Estimates, from a fitted model

Table. ML-estimated Poisson coefficient.
Ga2SrDy2O7: 0.28